Properties predicted by machine learning for materials that may not exist (not first-principles results):

We ran ML-r2SCAN on a learned potential's paths on O vacancy migration in orthorhombic perovskite HfSrO₃ (Pnma, #62) (ion charge: -2, path: the easiest) and found that its migration energy is 0.61 eV.
We ran an ML model of a learned potential on a-Si₀.₆₉Sr₀.₂₇Ta₀.₀₄O₁.₁₂₆N₀.₄₁₆ and found that its mass density (ρ) is 3.41 g/cm³.
When a single chromium impurity atom in Ga (P6₃/mmc, #194) is calculated with ML-r²SCAN, the solution energy E_sol (elemental solute reference) is 0.33 eV.
When a SnAg₆Ca₂(10-1) slab (C2/m, #12) is calculated with ML-r²SCAN, the surface energy is 0.79 J m-2.
When Ti₁₃In₁₀N₂₇ (C2/m, #12) is calculated with ML-GGA-PBEsol, the G-modulus is 104 GPa.
We ran ML-r2SCAN on a learned potential's paths on O vacancy migration in AgSc₂O₆P (P2₁2₁2₁, #19) (ion charge: -2, path: the easiest) and found that its migration energy is 0.64 eV.
When Al₂Zr₂Th₂S (C2/m, #12) is calculated with ML-HSE, the estimated band gap E_g is 0.00 eV.
When Th3P4-type Pa₃As₄ is calculated with ML-r²SCAN, the intraband plasma frequency is 1.21 eV.
When UMg₂Li₃Se₆ (C2/m, #12) is calculated with ML-r²SCAN, the estimated band gap E_g is 1.39 eV.
When the (100) surface of PtSeO3 (P21/m) is calculated with ML-r2SCAN+rVV10, the E_vac − E_VBM is 5.35 eV.
When a-Si₀.₇₈Mg₀.₂₂O₀.₇₆₄N₀.₆₇₇ is calculated with ML-r2SCAN+rVV10 (remark: a learned potential made the glass), the mass density (ρ) is 2.80 g/cm³.
When InAl₄ScSr₃N₈ (Pnna, #52) is calculated with an ML model of an optimally tuned hybrid with spin-orbit coupling, the estimated band gap E_g is 3.88 eV.
We ran ML-r2SCAN+rVV10 with HSE06 band edges on N substituting for Te in SnTe (Pnma, #62) (remark: further charges may be stable) and found that its acceptor ionization energy (0/1-) is 0.00 eV.
When GaP/Al0.25Ga0.75P on GaAs(001) is calculated with ML-HSE06 with spin–orbit coupling (remark: this method failed a lab check), the conduction band lineup (Al₀.₂₅Ga₀.₇₅P measured from GaP) is -0.04 eV.
When HfO₂ with a V₃Ni overlayer is calculated with ML-r²SCAN (remark: a learned potential made the glass), the ideal work of separation with unrelaxed surfaces is 3.15 J m-2.
We ran ML-r2SCAN with HSE06 band edges on a Sr-site vacancy in SnSr₂ (Pnma, #62) (remark: further charges may be stable) and found that its acceptor ionization energy (0/1-) is 0.00 eV.